# ML estimates for real and hypothetical materials

* rhombohedral TiPtBa2O6 (R-3m): ML-r2SCAN meta-GGA hole mass 2.96 m_e
* cubic ordered Cd0.25Zn0.75Te (P-43m): an ML model of a calculation of effective masses (r2SCAN on HSE06's structure, without spin-orbit coupling) mean hole mass 0.52 mₑ
* monoclinic W2SmKO8 (C2/c): ML-r2SCAN meta-GGA hole mass 4.4 m_e
* orthorhombic TiNaOF3 (Ama2): ML-r2SCAN meta-GGA hole mass 3.8 m_e
* monoclinic VTa3O10 (Cc): ML-r2SCAN meta-GGA hole mass 4.0 m_e
* CdGeAsP (Pnma): ML-r2SCAN+rVV10 hole mass 0.296 m_e
* tetragonal VLiCl2F4 (I4/mmm): ML-r2SCAN meta-GGA hole mass 1.93 m_e
* orthorhombic TlRbSbF5 (Cmcm): ML-r2SCAN meta-GGA hole mass 4.7 m_e
* rhombohedral Nb2Li16ON8 (R-3): ML-r2SCAN meta-GGA hole mass 4.3 m_e
* CaMnCo2P3O13 (C2): ML-r2SCAN+U+rVV10 hole mass 4.7 m_e
* C14H14IMnO6 (P21): ML-r2SCAN+rVV10 hole mass 21.1 m_e
* monoclinic RhSnGaS2 (Cm): ML-r2SCAN meta-GGA hole mass 0.50 m_e